formula  space group  functional  shear modulus [GPa]
ScCuSeS  P3m1  ML-r²SCAN  36.5
Ni3Ca2LiH9  P-3m1  ML-PBEsol  61
SrLaTa4Ti27N32  Cm  ML-r²SCAN  162
Na4TiO4  P-1  ML-r²SCAN  28.4
ZnAuCu2  P4/mmm  ML-r²SCAN  37.3
GeSiN2  Pna2_1  ML-r²SCAN  92
CaSr2PN  C2/m  ML-r²SCAN  29.2
Ni3S2  I-43m  ML-r²SCAN  52
Ta2VCr2GaSi4  Amm2  ML-r²SCAN  128
Y3Al4Sc2  Pmmm  ML-r²SCAN  45.6
Y3GeC  Pm-3m  ML-r²SCAN  68
MnCo6Al5  Cmmm  ML-r²SCAN  119